ML-r2SCAN+rVV10 gives triclinic Y4Sb4Te7Se [P-1, no. 2] a hole effective mass of 0.29 mₑ.

ML-DFT (r2SCAN) gives hexagonal SmSrAsO [P6_3mc, no. 186] a heat of formation of -2.4 eV/atom.

ML-r2SCAN+rVV10 with HSE06 band edges predicts that a selenium vacancy in rhombohedral Bi2Te2Se [R-3m, no. 166] (defect formation energy minimized over growth conditions) (remark: further charges may be stable) has a defect formation enthalpy with the Fermi energy at midgap of 1.1 eV.

ML-r2SCAN, quasi-harmonic to first order predicts that PtSnO4 [Imma] has a mean linear thermal expansion coefficient at room temperature from r2SCAN of 5 ppm/K.

ML-B3LYP gives monoclinic Ga3In2Li5Te11S2 [P2_1, no. 4] a total (electronic + ionic) dielectric constant of 10.

ML-hybrid DFT (HSE06) gives the (100) facet of tetragonal GaCrO4F [P4/nmm, no. 129] (from the bulk band edges) an ionization potential (IP) of 9.6 eV.

ML-DFT (r2SCAN) gives triclinic AcAsO6H2 [P-1, no. 2] a hole effective mass of 7 mₑ.

ML-r2SCAN with HSE06 band edges predicts that Ta2Si on top of InAlAs2(110) (remark: this method failed a lab check) has a Schottky barrier height for electrons of 0.4 eV.